The following values are all machine-learning estimates of the named functional's results, rather than calculations or measurements. Some random noise has been added.

The surrogate r²SCAN prediction for the segregation energy (negative when the best interface site is more stable than a site inside the semiconductor) of one Ag atom in an interstitial position where HfB<sub>2</sub> (AlB2 type) meets Si(001) (remark: an idealized interface) is about -1.2 eV.
The interface segregation energy (referenced to the dopant inside the semiconductor, negative if the best interface site attracts it) for the ZrGe<sub>2</sub>/SiGe(110) interface with one Ag atom in an interstitial position (remark: an idealized interface), according to surrogate r²SCAN, is -2.4 eV.
Surrogate r²SCAN | an extra Li atom between lattice sites at the SiGe(110) face beneath a layer of Hf<sub>5</sub>Ge<sub>3</sub> (remark: an idealized interface) | dopant segregation energy (best interface site relative to the semiconductor interior, negative if the interface is preferred) | -0.61 eV
[surrogate r²SCAN] The energy of segregation (dopant at the optimal interface site minus dopant in the semiconductor) for N substituting for Si at the Si(001) face beneath a layer of TiN (remark: an idealized interface) is -2.35 eV.
With the surrogate r²SCAN functional, the bulk-to-interface transfer energy (dopant energy at the best interface site minus that in the semiconductor) for the Nb interstitial at the Er<sub>3</sub>Si<sub>5</sub> (AlB2 type with ordered vacancies)/Ge(001) interface (remark: an idealized interface) works out to about -2.0 eV.
In the case of Se on the Si sublattice at the plane of contact between ErAu and Si(111) (remark: an idealized interface), the best-site segregation energy (interface minus semiconductor interior) from surrogate r²SCAN is -4.06 eV.
The value we adopt for the surrogate r²SCAN dopant segregation energy of Se on the Si sublattice sitting between the Ti<sub>2</sub>In<sub>5</sub> film and the Si(001) surface (remark: an idealized interface) is -2.36 eV.
With exchange and correlation described by surrogate r²SCAN, the segregation energy (dopant energy at the best interface site minus that inside the semiconductor) for a single Sc interstitial located at the SiGe(001)/a-Al<sub>0.9</sub>Mg<sub>0.1</sub>O<sub>1.45</sub> boundary (remark: an idealized interface; a learned potential made the glass) is -3.4 eV.
With the surrogate r²SCAN functional, the segregation energy for Ga occupying one Si site located at the SiGe(001)/Zr<sub>2</sub>Ni boundary (remark: an idealized interface) works out to -0.6 eV.
Next is an extra Na atom between lattice sites at the interface that Si(111) forms with Fe<sub>3</sub>Si (remark: an idealized interface), where surrogate r²SCAN puts the segregation energy (energy change on moving the dopant from inside the semiconductor to its most stable interface site) at -2.2 eV.
